Rough figures, taken from calculations and perturbed at random

When Al on Hf's site next to interstitial H in HfO2 [Pca21] is calculated with approximate DFT-HSE06, the (+/0) level relative to the valence band maximum is 0.54 eV.